Surrogate-model predictions

When the ZrIr3(100)/YMg(111) interface is calculated with estimated r2SCAN+rVV10, the work of separation is 4.15 J m-2.

We ran estimated r2SCAN+rVV10 on P63/mmc BaNiO3(10-10) on R-3c Cr2O3(01-12) and found that its work of separation is 0.95 J m-2.

We ran estimated r2SCAN+rVV10 on the β-Co(111)/Bi2Se3(0001) interface (remark: this method failed a lab check: work of separation) and found that its work of separation is 1.15 J m-2.

When CuPd(110) on corundum-type Ga2O3(11−20) is calculated with estimated r2SCAN+rVV10 (remark: this method failed a lab check: a work of adhesion's change between two substrates), the work of separation is 1.38 J m-2.

We ran estimated r2SCAN+rVV10 on Tl(0001) on BaWO4(101) (scheelite structure) (remark: this method failed a lab check: a work of adhesion's change between two substrates) and found that its work of separation is 0.44 J m-2.

We ran estimated r2SCAN+rVV10 on Pt(111) on TaB(101) (remark: this method has passed no lab check, and failed one on pairs that react) and found that its work of separation is 5.15 J m-2.

We ran estimated r2SCAN+rVV10 on the Na2Se(111)/LaP(100) interface and found that its work of separation is 0.54 J m-2.

When the MnPd(110)/Er(0001) interface is calculated with estimated r2SCAN+rVV10, the work of separation is 3.2 J m-2.

We ran estimated r2SCAN+rVV10 on the Re(10-11)/Ba3P2O8(0001) interface (remark: this method failed a lab check: work of separation) and found that its work of separation is 0.75 J m-2.

When the Cs(110)/GdGaO3(100) interface is calculated with estimated r2SCAN+rVV10 (remark: this method failed a lab check: work of separation), the work of separation is 0.79 J m-2.

We ran estimated r2SCAN+rVV10 on Pnma SnS(100) on R-3m RbTbS2(10-14) and found that its work of separation is 0.5 J m-2.

We ran estimated r2SCAN+rVV10 on the Ti3AlN(111)/Pt(110) interface and found that its work of separation is 5.78 J m-2.

When Fm-3m LaTe(100) on Pm-3m PrCd(110) is calculated with estimated r2SCAN+rVV10, the work of separation is 1.12 J m-2.

When the NiAl(110)/cubic ZrO2(110) interface is calculated with estimated r2SCAN+rVV10 (remark: this method failed a lab check: work of separation), the work of separation is 1.52 J m-2.

We ran estimated r2SCAN+rVV10 on the YVO4(100)/HfS2(0001) interface and found that its work of separation is 0.34 J m-2.

When Sc(0001) on Ta-ended tungsten carbide-type TaN(0001) is calculated with estimated r2SCAN+rVV10 (remark: this method has passed no lab check, and failed one on pairs that react), the work of separation is 4.17 J m-2.

We ran estimated r2SCAN+rVV10 on the Co2B(110)/TaO2(110) interface and found that its work of separation is 2.46 J m-2.

We ran estimated r2SCAN+rVV10 on the CaCl2(110)/InAs(100) interface and found that its work of separation is 0.36 J m-2.

We ran estimated r2SCAN+rVV10 on the MoC(11-20)/MgBe2N2(0001) interface (remark: this method failed a lab check: work of separation) and found that its work of separation is 2.05 J m-2.

We ran estimated r2SCAN+rVV10 on P2/c LuTaO4(010) on Fm-3m Na2O(111) and found that its work of separation is 0.55 J m-2.

We ran estimated r2SCAN+rVV10 on the MgBe2N2(0001)/ZnSe(111)B interface and found that its work of separation is 0.6 J m-2.

When the SiGe(110)/orthorhombic perovskite BaTiO3(010) interface is calculated with estimated r2SCAN+rVV10, the work of separation is 1.72 J m-2.

We ran estimated r2SCAN+rVV10 on the CaMg2Bi2(0001)/SnSe(100) [Pnma] interface and found that its work of separation is 0.61 J m-2.

When Cmcm ZrGe2(010) on P4/nmm LaOCl(001) is calculated with estimated r2SCAN+rVV10 (remark: this method failed a lab check: work of separation), the work of separation is 0.3 J m-2.

When the PdCu3(110)/Pm(0001) interface is calculated with estimated r2SCAN+rVV10, the work of separation is 3.35 J m-2.

We ran estimated r2SCAN+rVV10 on the Ta(110)/ZnWO4(010) interface (remark: this method failed a lab check: work of separation) and found that its work of separation is 2.18 J m-2.

When the Ni3B(010)/MgTiO3(0001) interface is calculated with estimated r2SCAN+rVV10 (remark: this method failed a lab check: work of separation), the work of separation is 2.08 J m-2.

When the RuO2(101)/TiW(100) [bcc (100)] interface is calculated with estimated r2SCAN+rVV10, the work of separation is 5.22 J m-2.

When the Sr2GeSe4(100)/NaAlF4(010) interface is calculated with estimated r2SCAN+rVV10, the work of separation is 0.43 J m-2.

We ran estimated r2SCAN+rVV10 on Fm-3m BaS(100) on P42/mnm MgSb2O6(100) and found that its work of separation is 0.94 J m-2.

When the Mg(10-11)/Ti6Ge5(010) interface is calculated with estimated r2SCAN+rVV10, the work of separation is 1.82 J m-2.

When the La2O2Te(101)/GdVO4(100) interface is calculated with estimated r2SCAN+rVV10, the work of separation is 0.8 J m-2.